Estimates from a network trained on simulations for real and hypothetical materials (not calculations):

Q: What does ML-r²SCAN+rVV10 give for PBr5 (Pbcm)?
A: The elastic constant (C12) is 7 GPa.

Task: estimate the ML-r2SCAN meta-GGA result for Al2Rh4ZrGe (P4/mmm).
Answer: elastic constant (C12) 145 GPa

Q: What does ML-r2SCAN meta-GGA give for Zn2NiYb3 (Cmmm)?
A: The elastic constant (C12) is 29 GPa.

Q: What does ML-r2SCAN meta-GGA give for MnTlAs3Se6 (P31c)?
A: The elastic constant (C12) is 15 GPa.

Task: estimate the ML-r²SCAN+rVV10 result for FeSr (P21/m).
Answer: elastic constant (C12) 18 GPa

Q: What does ML-r2SCAN meta-GGA give for Ba2Sr2Mg3 (R-3m)?
A: The elastic constant (C12) is 9 GPa.

Q: What does ML-r2SCAN meta-GGA give for NiMn2SnSi2 (Pmc21)?
A: The elastic constant (C12) is 59 GPa.

Q: What does ML-r2SCAN meta-GGA give for AuAgNd2 (Pm-3m)?
A: The elastic constant (C12) is 58 GPa.

Task: estimate the ML-r²SCAN+rVV10 result for C10H12Cl10S8 (P-1).
Answer: elastic constant (C12) 7 GPa

Q: What does ML-r2SCAN meta-GGA give for Ca2YAl5Pd4Pt (C2/c)?
A: The elastic constant (C12) is 70 GPa.

Q: What does ML-r2SCAN meta-GGA give for Li2Sn3(SO3)4 (P-1)?
A: The elastic constant (C12) is 10 GPa.

Task: estimate the ML-r2SCAN meta-GGA result for GaTh6O8 (Fm-3m).
Answer: elastic constant (C12) 83 GPa

Task: estimate the ML-r²SCAN+rVV10 result for Sr4TeSb2 (I-42d).
Answer: elastic constant (C12) 13 GPa

Task: estimate the ML-r²SCAN+rVV10 result for YKGeSe4 (P21).
Answer: elastic constant (C12) 14 GPa

Q: What does ML-r2SCAN meta-GGA give for Ru7CoLa4C6 (P-3m1)?
A: The elastic constant (C12) is 130 GPa.

Q: What does ML-r2SCAN meta-GGA give for Ti3Pd2Cu (Imma)?
A: The elastic constant (C12) is 124 GPa.